At the ML-r2SCAN+rVV10 level, Rb₂AgBr₃ (space group Pnma) (remark: without LO-TO splitting) shows a highest zone-center phonon of 149 cm-1.
At the ML-r2SCAN+U level, AgFeF4 (space group Cmcm) (remark: without LO-TO splitting) shows a highest zone-center phonon of 575 cm-1.
At the ML-r2SCAN meta-GGA level, Rb2NaCo(CN)6 (space group P21/c) (remark: without LO-TO splitting) shows a highest zone-center phonon of 2259 cm-1.
At the ML-r2SCAN meta-GGA level, EuNiGeF (space group Pnma) (remark: without LO-TO splitting) shows a highest zone-center phonon of 310 cm-1.
At the ML-r2SCAN meta-GGA level, Sr2Bi2Hf2OF2 (space group I4/mmm) (remark: without LO-TO splitting) shows a highest zone-center phonon of 447 cm-1.
At the ML-r2SCAN+rVV10 level, vanadium pentafluoride (VF₅) (space group C2/c) (remark: without LO-TO splitting) shows a highest zone-center phonon of 832 cm-1.
According to ML-r2SCAN+U+rVV10, Cr₂Zr₂O₇F₂ (space group P1̄) (remark: without LO-TO splitting) has a highest zone-center phonon of 811 cm-1.
According to ML-r2SCAN meta-GGA, C₆ON₄ (space group P2₁/c) (remark: without LO-TO splitting) has a highest zone-center phonon of 2514 cm-1.